1. thallium (0001)/ζ-Fe2N-type divanadium carbide (110) interface: ML-r2SCAN+rVV10 (remark: this method failed a lab check) work of separation 2.1 J/m²
2. copper (001)/β-YF3-type yttrium fluoride (010) interface: ML-r2SCAN+rVV10 (remark: this method failed a lab check) work of separation 0.4 J/m²
3. CuAu(101) on MgWO4(010) (wolframite structure): ML-r2SCAN+rVV10 (remark: this method failed a lab check) work of separation 0.6 J/m²
4. iron (110)/rhombohedral oxyfluoride-type yttrium oxyfluoride (0001) interface: ML-r2SCAN+rVV10 (remark: this method failed a lab check) work of separation 0.6 J/m²
5. iridium (111)/α-MoB-type molybdenum monoboride (112) interface: ML-r2SCAN+rVV10 (remark: this method failed a lab check) work of separation 4.8 J/m²
6. CuAu (101)/CrB-type yttrium monosilicide (010) interface: ML-r2SCAN+rVV10 (remark: this method failed a lab check) work of separation 2.4 J/m²
7. bismuth (0001)/rock salt-type potassium chloride (001) interface: ML-r2SCAN+rVV10 (remark: this method failed a lab check) work of separation 0.2 J/m²
8. beryllium (0001)/Al-ended 211 MAX-type Ti2AlN (0001) interface: ML-r2SCAN+rVV10 (remark: this method failed a lab check) work of separation 2.8 J/m²
9. nickel monoaluminide (110)/orthorhombic perovskite-type sodium tantalate (120) interface: ML-r2SCAN+rVV10 (remark: this method failed a lab check) work of separation 0.8 J/m²
10. palladium (111)/anti-CdI2-type tantalum hemicarbide (0001) interface: ML-r2SCAN+rVV10 (remark: this method failed a lab check) work of separation 5.6 J/m²
11. silver (001)/Hf-ended aluminium diboride-type hafnium diboride (0001) interface: ML-r2SCAN+rVV10 (remark: this method failed a lab check) work of separation 3.3 J/m²
12. Mo(110) on OsB2(210) (ruthenium diboride structure): ML-r2SCAN+rVV10 (remark: this method failed a lab check) work of separation 4.5 J/m²
13. Cu3Au (111)/boron nitride (110) (zinc blende type) interface: ML-r2SCAN+rVV10 (remark: this method failed a lab check) work of separation 1.0 J/m²
14. Ag(001) on CaTiO3(001) (orthorhombic perovskite structure): ML-r2SCAN+rVV10 (remark: this method failed a lab check) work of separation 0.8 J/m²
15. gallium (010)/α-MoB-type tungsten monoboride (112) interface: ML-r2SCAN+rVV10 (remark: this method failed a lab check) work of separation 2.5 J/m²
16. zinc (0001)/FeSi-type cobalt monosilicide (110) interface: ML-r2SCAN+rVV10 (remark: this method failed a lab check) work of separation 1.7 J/m²
17. rhodium (111)/anti-rutile-type dititanium nitride (101) interface: ML-r2SCAN+rVV10 (remark: this method failed a lab check) work of separation 4.3 J/m²
18. zinc (0001)/orthorhombic perovskite-type yttrium orthoaluminate (001) interface: ML-r2SCAN+rVV10 (remark: this method failed a lab check) work of separation 0.8 J/m²
19. Ga(010) on HfO2(101) (tetragonal zirconia structure): ML-r2SCAN+rVV10 (remark: this method failed a lab check) work of separation 0.7 J/m²
20. AgMg (110)/rhombohedral trifluoride-type aluminum fluoride (01−12) interface: ML-r2SCAN+rVV10 (remark: this method failed a lab check) work of separation 0.7 J/m²
21. Pt3Sn (111)/ζ-Fe2N-type dimolybdenum carbide (111) interface: ML-r2SCAN+rVV10 (remark: this method failed a lab check) work of separation 3.5 J/m²
22. rhenium (0001)/andalusite-type Al2SiO5 (001) interface: ML-r2SCAN+rVV10 (remark: this method failed a lab check) work of separation 1.1 J/m²
23. CuZn(110) on LaAlO3(10−10) (rhombohedral perovskite structure): ML-r2SCAN+rVV10 (remark: this method failed a lab check) work of separation 0.8 J/m²
24. lanthanum (001)/thortveitite-type yttrium disilicate (110) interface: ML-r2SCAN+rVV10 (remark: this method failed a lab check) work of separation 1.2 J/m²
25. beryllium (0001)/Sn-ended 211 MAX-type titanium tin carbide (0001) interface: ML-r2SCAN+rVV10 (remark: this method failed a lab check) work of separation 1.8 J/m²
26. antimony (0001)/anti-anatase-type dimolybdenum nitride (101) interface: ML-r2SCAN+rVV10 (remark: this method failed a lab check) work of separation 1.4 J/m²
27. palladium (001)/Al-ended 312 MAX-type titanium aluminum carbide 312 (0001) interface: ML-r2SCAN+rVV10 (remark: this method failed a lab check) work of separation 4.8 J/m²
28. CuAu (101)/spinel-type magnesium aluminate (001) interface: ML-r2SCAN+rVV10 (remark: this method failed a lab check) work of separation 0.7 J/m²
29. Bi(0001) on TiSi2(010) (C54 structure): ML-r2SCAN+rVV10 (remark: this method failed a lab check) work of separation 0.8 J/m²
30. rhenium (0001)/MnP-type platinum silicide (111) interface: ML-r2SCAN+rVV10 (remark: this method failed a lab check) work of separation 3.8 J/m²
31. nickel monoaluminide (110)/orthorhombic perovskite-type lanthanum indate (001) interface: ML-r2SCAN+rVV10 (remark: this method failed a lab check) work of separation 1.8 J/m²
32. palladium (111)/B-type pentoxide-type tantalum pentoxide (100) interface: ML-r2SCAN+rVV10 (remark: this method failed a lab check) work of separation 1.1 J/m²